A fitted model's guesses for real and hypothetical materials (not calculations):

formula	symmetry	system	theory	remark	result
C<sub>17</sub>H<sub>13</sub>ClBr<sub>4</sub>O	P-1	-	ML-r2SCAN+rVV10	-	electron effective mass 5.8 electron masses
Sr<sub>0.6</sub>Lu<sub>0.4</sub>O<sub>0.87</sub>N<sub>0.22</sub>/GaN stack	-	-	ML-r2SCAN with hybrid band edges	a learned potential made the glass; this method failed a lab check	electron barrier 0.73 eV
amorphous Si83Y17 oxynitride with 37% N	-	-	ML-DFT-r2SCAN	a learned potential made the glass	estimated gap with tail states 3.55 eV
Cs<sub>4</sub>Tl<sub>3</sub>H<sub>3</sub>O<sub>5</sub>	P1	-	ML-DFT-HSE06	-	electronic permittivity 3.74
SbTeBr	Pnma	(101) surface	ML-r2SCAN+D4	-	surface energy 0.17 J/m²
IrMo	Cmmm	(010) surface	ML-BEEF-vdW, on RPBE's structures	-	adsorption energy of O by BEEF-vdW -0.69 eV
Hg<sub>5</sub>As<sub>6</sub>P<sub>4</sub>	I4<sub>1</sub>22	-	ML-r2SCAN+rVV10	-	electron effective mass 0.201 electron masses
V3SiN6	P-6m2	-	ML-DFT-r2SCAN	-	formation energy -0.93 eV per atom
interface between Co(0001) and B-terminated CuAl2-structured Ta<sub>2</sub>B(001)	-	-	ML-r2SCAN+rVV10	this method failed a lab check	work of separation 4.74 J/m²
Tb<sub>0.8</sub>Ti<sub>0.2</sub>O<sub>2.06</sub>C<sub>0.23</sub>/AlGaAs<sub>2</sub> stack	-	-	ML-r2SCAN with hybrid band edges	a learned potential made the glass; this method failed a lab check; 4f levels left out	electron barrier 0.99 eV
interface of β-Al<sub>1.25</sub>In<sub>0.25</sub>Ga<sub>0.5</sub>O<sub>3</sub> with β-AlIn<sub>x</sub>Ga<sub>1−x</sub>O<sub>3</sub> (x = 0.25) on β-Ga<sub>2</sub>O<sub>3</sub>(010)	-	-	an ML model of a dielectric-dependent hybrid with spin–orbit coupling	this method failed a lab check	hole barrier from the first layer into the second -0.06 eV
K<sub>3</sub>NaMgZn<sub>3</sub>As<sub>4</sub>	P1	-	ML-DFT-r2SCAN	-	formation energy -0.59 eV per atom